Task: estimate the ML-r2SCAN+rVV10 result for silver gadolinium selenide (AgGdSe2) (space group R-3m, rhombohedral) (for T = 300 K).
Answer: phononic part of the thermal conductivity 0.99 W m-1 K-1

Task: estimate the ML-r2SCAN meta-GGA result for CaCeN2 (space group P63/mmc) (at 300 K).
Answer: phononic part of the thermal conductivity 7.8 W m-1 K-1

Q: What does ML-r2SCAN+rVV10 give for strontium silver scandium telluride (SrAgScTe3) (space group Cmcm, orthorhombic) (for T = 300 K)?
A: The phononic part of the thermal conductivity is 1.05 W m-1 K-1.

Q: What does ML-r2SCAN+rVV10 give for Ba2Ca2GdS4Te6Tl9 (space group R-3m, rhombohedral) (for T = 300 K)?
A: The phononic part of the thermal conductivity is 0.60 W m-1 K-1.